Q: What does ML-r²SCAN+rVV10 with HSE06 band edges give for La (111) in contact with CaO (001)?
A: The n-type SBH is 1.3 eV.

Task: estimate the ML-r²SCAN+rVV10 with HSE06 band edges result for CuZn(110) on BaO(110) (rock salt structure).
Answer: n-type SBH 0.8 eV

Q: What does ML-r²SCAN+rVV10 with HSE06 band edges give for Zn(0001) on Sc2O3(110) (bixbyite structure)?
A: The n-type SBH is 2.1 eV.

Task: estimate the ML-r²SCAN+rVV10 with HSE06 band edges result for Os (0001) in contact with CaZrO₃ (001).
Answer: n-type SBH 2.1 eV

Task: estimate the ML-r²SCAN+rVV10 with HSE06 band edges result for Cu₃Au (111) in contact with CaMoO₄ (001).
Answer: n-type SBH 0.7 eV

Task: estimate the ML-r²SCAN+rVV10 with HSE06 band edges result for Rh (001) in contact with LaOBr (001).
Answer: n-type SBH 1.7 eV

Task: estimate the ML-r²SCAN+rVV10 with HSE06 band edges result for Al (111) in contact with WO₃ (1̄01).
Answer: n-type SBH -0.1 eV

Q: What does ML-r²SCAN+rVV10 with HSE06 band edges give for TiN (001) in contact with KBr (001)?
A: The n-type SBH is 1.4 eV.

Q: What does ML-r²SCAN+rVV10 with HSE06 band edges give for Pt(001) on LaAlO3(11−20) (rhombohedral perovskite structure)?
A: The n-type SBH is 2.3 eV.

Q: What does ML-r²SCAN+rVV10 with HSE06 band edges give for Pb (111) in contact with YTaO₄ (1̄11)?
A: The n-type SBH is 1.5 eV.

Task: estimate the ML-r²SCAN+rVV10 with HSE06 band edges result for Rh (111) in contact with SrF₂ (110).
Answer: n-type SBH 4.4 eV

Q: What does ML-r²SCAN+rVV10 with HSE06 band edges give for NiAl (110) in contact with Sn-ended CaSnO₃ (010)?
A: The n-type SBH is 1.1 eV.